Predictions of a model fitted to DFT for real and hypothetical materials (not first-principles results):

When MgRbPO4 (P21) is calculated with ML-r2SCAN, the static permittivity is 6.1.
When Al4B6O15 (R3) is calculated with ML-r2SCAN, the static permittivity is 5.4.
When RhSr3TlO6 (R-3c) is calculated with ML-r²SCAN, with HSE06's ε∞, the static permittivity is 14.
When SbAlTe3 (Cc) is calculated with ML-r²SCANh, the static permittivity is 18.
When W2IrBa4LiS12 (R3m) is calculated with ML-r²SCAN+U, the static permittivity is 16.
When CoTl2S2 (Ibam) is calculated with ML-r²SCAN+rVV10 and HSE06, the static permittivity is 25.
When NbScNi2O6 (P4/nmm) is calculated with ML-r²SCAN+U and HSE06, the static permittivity is 23.
We ran ML-r2SCAN on Ti5Al4Ca2O18 (Cccm) and found that its static permittivity is 11.